Estimates, from a fitted model

Columns: ML-estimated ion-clamped dielectric constant; ML-estimated E_g [eV]; ML-estimated mean atomic volume [Å^3]
Te<sub>2</sub>SeO<sub>6</sub>: 4.81 3.6 14.9
CoI3: 6.2 1.8 34
Mg<sub>1.5</sub>Zn<sub>1.5</sub>N<sub>2</sub>: 5.5 2.0 11.6
Bi0.19Fe0.81VO4 (I41/amd): 5.4 1.7 12.6
Fe<sub>2</sub>B<sub>2</sub>SeS<sub>4</sub>: 7.1 1.8 16.9
SbI<sub>5</sub>: 7.2 1.5 44
SrBe<sub>2</sub>ZnTe<sub>4</sub>: 7.1 2.0 26
Pb0.9Ni0.1F2: 3.19 4.9 16.0
NaLiO (I4/mmm): 2.62 4.9 11.0
CdBi<sub>0.5</sub>Sb<sub>1.5</sub>Te<sub>4</sub>: 29.3 0.39 31
GdS<sub>3</sub>V: 9.9 0.76 18.8
RbPb<sub>3</sub>I<sub>6</sub>Br: 6.0 2.5 39
Ba2Pd3S8: 7.4 1.4 23
BeSiP2: 8.5 2.0 16.5
Mn<sub>3</sub>HgTe<sub>7</sub>: 16.0 0.49 28
Al<sub>0.56</sub>Fe<sub>0.041</sub>Ga<sub>0.369</sub>In<sub>0.03</sub>N: 4.58 3.6 11.0
EuTaO4: 4.40 4.4 12.6
Co<sub>1.88</sub>Al<sub>1.12</sub>O<sub>4</sub> (Fd-3m, #227): 4.38 2.8 9.4
NiW<sub>6</sub>O<sub>13</sub> (R-3, #148): 7.8 0.9 10.8
Bi6TeO12: 5.6 2.7 15.4
ordered Mg<sub>0.5</sub>Zn<sub>0.5</sub>Cl<sub>2</sub>: 2.80 6.4 24
RbFe(TeO4)2: 3.67 2.3 14.9
O<sub>3</sub>PbTi<sub>0.37</sub>Zr<sub>0.63</sub>: 5.7 3.7 13.8
La<sub>6</sub>S<sub>15</sub>Se<sub>2</sub>SiSn<sub>3</sub>: 6.6 2.1 24